# Surrogate-model predictions for real and hypothetical materials (not first-principles results)

Crystal & Space group & System & Functional & Result \\
\hline
Ag4CaGe2S7 & Cc & - & ML-DFT-r2SCAN & static permittivity 11.4 \\
VWRh6 & P4/mmm & neutral V vacancy, V-rich & ML-DFT-r2SCAN & defect formation energy 3.02 eV \\